Estimated by a model fitted to DFT

At the ML-predicted r2SCAN+rVV10 level, the calcium chromate (100) [I4₁/amd]/ThCu₂P₂(101̄1) [P3̄m1] interface shows a work of separation W_sep of 0.84 J m-2.

According to ML-predicted r2SCAN+rVV10, the IrGe₄(101̄0) [P3₁21]/vanadium(100) [Im3̄m] interface has a work of separation W_sep of 3.83 J m-2.